# Learned estimates of DFT results for possibly hypothetical materials (not simulated directly)

At the ML-r2SCAN+rVV10 level, single-layer α-In2Se3 (tetrahedral In down)/Au(110) shows an unrelaxed separation energy per unit area of 0.63 J m-2.

At the ML-r2SCAN with HSE06's shift level, a-HfAlZrON (26 at.% Hf, 9.1 at.% Al, 2.6 at.% Zr, 44.8 at.% O and 17.4 at.% N) (remark: a learned potential made the glass; this method failed a lab check) shows an estimated E_Tauc of 3.80 eV.

At the ML-r2SCAN+rVV10 level, a-SiSrAlON (28.5 at.% Si, 13.6 at.% Sr, 1.8 at.% Al, 21.9 at.% O and 34.2 at.% N) (remark: a learned potential made the glass) shows a Young modulus of 113 GPa.

At the ML-HSE06 level, monoclinic Mn1 O6 Pr2 Sr1 [C2] shows a clamped-ion dielectric permittivity ε(∞) of 4.66.

At the ML-r²SCAN level, RaBe2P2 [I4/mmm] shows an average electron effective mass of 0.37 m0.

At the ML model of a dielectric-dependent hybrid + SOC level, the SrTi0.25Ge0.75O3/AgTa0.75Sb0.25O3 interface, pseudomorphic on Ba0.5Ca0.5Zr0.75Ti0.25O3(001) (remark: this method failed a lab check) shows a ΔEc (AgTa0.75Sb0.25O3 relative to SrTi0.25Ge0.75O3) of -0.03 eV.

At the ML-r²SCAN level, amorphous Al49Ge25Si18Ba8 oxide (remark: a learned potential made the glass) shows a zero-frequency dielectric constant of 7.6.

According to ML-r2SCAN+rVV10 with HSE06 band edges, CdO(100) grown on SrY2O4(001) has a ΔEv (CdO relative to SrY2O4) of 0.23 eV.

According to ML-r²SCAN, the (1 0 0) surface plane of orthorhombic ordered Ta0.5Nb0.5 [Cmmm] has a work function of 3.90 eV.

At the ML-HSE06 level, the (1 0 0) surface plane of orthorhombic Ba3 F11 Ta1 [Cmc2_1] (from the bulk band edges) shows an E_vac − E_VBM of 8.92 eV.

At the ML-r²SCAN level, Zn6Au5Ga [Immm] shows a plasma energy of 8.03 eV.

According to ML-r²SCAN, a dilute Te impurity in hexagonal Co [P6_3/mmc] has an enthalpy of solution from the pure element of 1.51 eV.